Estimates, from a fitted model

# ML-estimated highest optical phonon frequency [THz]; ML-estimated coefficient of thermal conductivity [W/(m K)]; ML-estimated heat of formation [eV/atom]; ML-estimated bulk modulus B [GPa]
Pd9ZrGe4 is 7.69, 9.3, -0.63, 157
ZrSi0.5Sn0.5S is 10.4, 20.1, -1.31, 121
Ag1.97Fe3Ni1.03O8 is 19.0, 3.18, -1.21, 146
CaO2 (I4/mmm) is 27.2, 5.2, -2.25, 104
SnBeSb2 is 15.0, 8.5, -0.01, 55
Na2PdC1.92N0.08 is 58.5, 3.66, -0.01, 39.8
Co2Pb3Se3 is 6.97, 1.28, -0.31, 60
LiGeNO is 25.7, 14.5, -1.39, 97
MnSbSe3 is 6.79, 1.47, -0.48, 33.9
BeZn2S3 is 16.7, 7.0, -1.10, 86
RbC is 54.6, 2.14, 0.00, 17.0
Cu2VHO4 is 52.9, 1.84, -1.44, 80
eldfellite (NaFeS2O8) is 37.9, 3.59, -1.73, 45.2
O6I4Se2 is 22.5, 1.62, -0.43, 17.1
SbTmO4 is 23.4, 5.5, -2.72, 166
Ho2Te3 is 4.72, 1.36, -1.56, 43.8
RuLiO2 is 18.8, 7.2, -1.51, 138
C6IN3F4 is 63.9, 1.96, -0.28, 9.1
SnNdNaO4 is 20.4, 3.09, -2.66, 118
Nb2Mg3ZnO9 is 24.1, 2.86, -2.88, 158
FeC2 is 31.4, 47.7, 0.31, 225
Al9Mn2K3 is 10.5, 9.6, -0.13, 43.8
Sr(HO)2 is 118, 8.1, -2.01, 31.8
Ba2.6Sm1.4Bi3 (I-43d) is 4.12, 0.78, -1.10, 36.4